Estimates, from a fitted model

# ML-estimated band gap [eV]; ML-estimated volume per atom V₀ [Å³ per atom]; ML-estimated modulus of compression [GPa]
Sr4Zn3Cl2O8 3.45 15.10 80
C6Hg9I12O15S 2.89 25.6 17
HgN2Ti 1.72 13.26 130
Ba2TiTlO3F3 3.31 17.09 54
Cs2SnI1.29Cl4.71 3.04 34.1 10
tetragonal Cd4O2STe (space group No. 121) 1.22 21.6 69
La2Mn0.16Co1.84S2O3 1.52 15.96 90
HgIS 2.31 30.8 18
BaCu2O8P2 2.66 12.84 55
In3Al0.08Ga0.92As4 0.62 26.5 62
TlIn2CuSe4 1.13 26.8 37
Ba2MoO6Sr 2.84 15.65 110
Ca3O9Ta2Zn 4.54 12.14 150
I10Sr3Ti 1.84 41.3 14
Cu0.82Zn0.18Cr2S4 1.00 17.28 90
trigonal Br2GeSc2 (space group No. 164) 0.73 25.1 35
LiBr0.3Cl0.7 8.10 18.38 32
CaO3Pb 2.32 13.69 130
TlCr5Te8 (space group C2/m) 0.19 25.5 43
Li5AlSe3.68O0.32 3.74 18.79 38
Al2Ba3Nb4O16 3.69 13.63 110
F9MgMn 2.77 12.86 20
La6CrO12 2.34 15.91 120
AgZn0.4Ni1.6GaS4 1.48 18.74 75